A machine-learned model estimated all of the following values to approximate the stated functional; they are not calculations or measurements. Some random noise has been added.

Within surrogate r²SCAN+rVV10, the work of separation (relaxed, with the impurity staying on whichever surface gives the lower energy) for the W(110)/V-ended V3Si(001) (A15 structure) junction incorporating 6.9 Si atoms per square nanometre (remark: this method has passed no lab check, and failed one on pairs that react) comes to about 4.4 J/m^2.
For the segregation energy (energy change on moving the dopant from inside the semiconductor to its most stable interface site) for substitutional Te on the Si site at the interface of Si(110) with an overlayer of LaGe (remark: an idealized interface), the surrogate r2SCAN value is about -2.4 eV.
Q: What is the surrogate HSE06 binding energy (neutral defects, > 0 is attractive) for interstitial Nb next to interstitial Sc in monoclinic HfO2 (P21/c)? A: -0.3 eV.
Surrogate r2SCAN solute segregation energy (energy with the dopant at its preferred interface site less that with it in the semiconductor) for one Pd atom in an interstitial position sitting between the a-La2O3 film and the Si(001) surface (remark: an idealized interface; a learned potential made the glass): -0.2 eV.
Entry for Au(111) deposited over 5.5e14 atoms/cm² of S on SnO2(101) (rutile structure) (remark: this method failed a lab check: a work of adhesion's change between two substrates): surrogate r²SCAN+rVV10 work of separation = 0.4 J/m^2.
The entry for the complex formed when an extra Pt atom between lattice sites joins a vacant site bordered by three S in substitutional positions in α-Ge (remark: all defects neutral) records the surrogate HSE06 interstitial-to-cluster binding energy as 1.98 eV.
For the vacancy-centred SeAsV cluster in diamond-cubic germanium (Fd-3m) (remark: all defects neutral), surrogate HSE06 gives the total binding energy as 3.3 eV.
Entry for a substitutional Sb atom at the interface between LaSi2 and Ge(001) (remark: an idealized interface): surrogate r2SCAN segregation energy per atom (most stable interface position minus a position inside the semiconductor) = -1.7 eV.
For a system consisting of interstitial Fe attached to a single GeV defect in diamond cubic Si (Fd-3m) (remark: all defects neutral), the surrogate HSE06 stepwise interstitial binding energy is 3.8 eV.
The surrogate HSE06 result for the association energy (neutral pair from neutral constituents, positive if bound) of C on O's site next to Se on O's site in wurtzite BeO (P63mc) is about 2.3 eV.
In surrogate r²SCAN+rVV10, the interfacial work of separation associated with Al3Sc(111) in contact with Al-ended V2AlC(0001) (211 MAX structure) across an interface containing 0.50 ML of F (remark: this method has passed no lab check, and failed one on pairs that react) is 1.2 J/m^2.
At the surrogate r2SCAN level, the energy of segregation (dopant at the optimal interface site minus dopant in the semiconductor) for In occupying one Si site at the SiGe(110) face beneath a layer of CuAl (relaxed from COD 9017528) (remark: an idealized interface) is about -1.27 eV.
